Approximate values from a learned model for known or invented materials (not simulated directly):

[ML-r²SCAN] Sr3Ge2As4 [P-1]: maximum phonon wavenumber = 286 cm⁻¹
[ML-r²SCAN+U+rVV10] RbTiI3 [C2/c]: maximum phonon wavenumber = 218 cm⁻¹
[ML-r²SCAN+U] CuV2Te2O10 [P-1]: maximum phonon wavenumber = 928 cm⁻¹
[ML-r²SCAN+U] Mn2Bi2Te7 [C2/m]: maximum phonon wavenumber = 200 cm⁻¹
[ML-r²SCAN] Ba6Sr3Ti3Ga3B4N8 [Pmn21]: maximum phonon wavenumber = 1384 cm⁻¹
[ML-r²SCAN] MgTiMoO6 [P3]: maximum phonon wavenumber = 854 cm⁻¹
[ML-r²SCAN] Ag4SrP2 [R-3m]: maximum phonon wavenumber = 281 cm⁻¹
[ML-r²SCAN+U] SrMo3O6(AsO4)2 [P21/m]: maximum phonon wavenumber = 1032 cm⁻¹
[ML-r²SCAN] Ca5V3O12Br [P63/m]: maximum phonon wavenumber = 927 cm⁻¹
[ML-r²SCAN] HfTiCu2SeO8 [F222]: maximum phonon wavenumber = 827 cm⁻¹
[ML-r²SCAN] Sm6MoO12 [P-3m1]: maximum phonon wavenumber = 760 cm⁻¹
[ML-r²SCAN] IrW3 [P63/mmc]: maximum phonon wavenumber = 223 cm⁻¹
[ML-r²SCAN+rVV10] CaLaPTe [R3m]: maximum phonon wavenumber = 289 cm⁻¹
[ML-r²SCAN] scheelite LiErF4: maximum phonon wavenumber = 582 cm⁻¹
[ML-r²SCAN] BaNa3PoBi2O9 [Imma]: maximum phonon wavenumber = 616 cm⁻¹
[ML-r²SCAN+U] K2YPuO6 [Fm-3m]: maximum phonon wavenumber = 788 cm⁻¹
[ML-r²SCAN] LiYP4O12 [C2/c]: maximum phonon wavenumber = 1359 cm⁻¹
[ML-r²SCAN] Zn2(SO3)(SO4) [P-1]: maximum phonon wavenumber = 1235 cm⁻¹
[ML-r²SCAN+U] Fe2MoO6 [Cmc21]: maximum phonon wavenumber = 970 cm⁻¹
[ML-r²SCAN] Pb2Sb2Si2O9 [P21/c]: maximum phonon wavenumber = 1062 cm⁻¹
[ML-r²SCAN] RaLaGaTiO6 [R3]: maximum phonon wavenumber = 743 cm⁻¹
[ML-r²SCAN] KIrF5 [C2/c]: maximum phonon wavenumber = 673 cm⁻¹
[ML-r²SCAN] SrMnOTe2 [P212121]: maximum phonon wavenumber = 611 cm⁻¹
[ML-r²SCAN] AgAlC3O8 [P-1]: maximum phonon wavenumber = 1709 cm⁻¹
[ML-r²SCAN] Sr2NdAlO5 [P21]: maximum phonon wavenumber = 825 cm⁻¹
[ML-r²SCAN+U] HfMg2Ga3B3O13 [P-1]: maximum phonon wavenumber = 1350 cm⁻¹
[ML-r²SCAN+rVV10] WSeO [P-3m1]: maximum phonon wavenumber = 651 cm⁻¹
[ML-r²SCAN+rVV10] Bi(BH3)Cl3 [P-1]: maximum phonon wavenumber = 2731 cm⁻¹
[ML-r²SCAN] Al(NO3)3 [Cc]: maximum phonon wavenumber = 1643 cm⁻¹
[ML-r²SCAN] Ni5TiP [R-3m]: maximum phonon wavenumber = 409 cm⁻¹
[ML-r²SCAN+rVV10] Al4S3 [I41/amd]: maximum phonon wavenumber = 471 cm⁻¹
[ML-r²SCAN+rVV10] K8ZrCO10 [Pnnm]: maximum phonon wavenumber = 1358 cm⁻¹